# Surrogate-model predictions for known or invented materials (not first-principles results)

InMnFeO6 (P-31c)
functional: ML-r2SCAN+U shifted to the HSE06 gap
ideal PCE at 0.5 μm absorber thickness (direct transitions only): 20 %

Ba2Ge3Se8 (#12)
functional: ML-r2SCAN+rVV10 shifted to the HSE06 gap
ideal PCE at 0.5 μm absorber thickness (direct transitions only): 20 %

C22H20N6O10Zn (#2)
functional: ML-r2SCAN+rVV10 shifted to the HSE06 gap
ideal PCE at 0.5 μm absorber thickness (direct transitions only): 2 %

Mg6N2Te3 (#167)
functional: ML-r2SCAN+rVV10 shifted to the HSE06 gap
ideal PCE at 0.5 μm absorber thickness (direct transitions only): 7 %

C9H13Ge5O5 (#6)
functional: ML-r2SCAN+rVV10 shifted to the HSE06 gap
ideal PCE at 0.5 μm absorber thickness (direct transitions only): 0 %

TlICl4 (#140)
functional: ML-r2SCAN+rVV10 shifted to the HSE06 gap
ideal PCE at 0.5 μm absorber thickness (direct transitions only): 3 %

La2Na2O2TeS (P21)
functional: ML-r2SCAN shifted to the HSE06 gap
ideal PCE at 0.5 μm absorber thickness (direct transitions only): 1 %

C8H7AuF3Rb (#29)
functional: ML-r2SCAN+rVV10 shifted to the HSE06 gap
ideal PCE at 0.5 μm absorber thickness (direct transitions only): 0 %

RbBa3BiO6 (#167)
functional: ML-r2SCAN shifted to the HSE06 gap
ideal PCE at 0.5 μm absorber thickness (direct transitions only): 1 %

NiSi(SO4)3 (#161)
functional: ML-r2SCAN+U shifted to the HSE06 gap
ideal PCE at 0.5 μm absorber thickness (direct transitions only): 0 %

Cs3BaS5N3O22 (#146)
functional: ML-r2SCAN shifted to the HSE06 gap
ideal PCE at 0.5 μm absorber thickness (direct transitions only): 0 %

KNaGeTe2S (C2/m)
functional: ML-r2SCAN+rVV10 shifted to the HSE06 gap
ideal PCE at 0.5 μm absorber thickness (direct transitions only): 17 %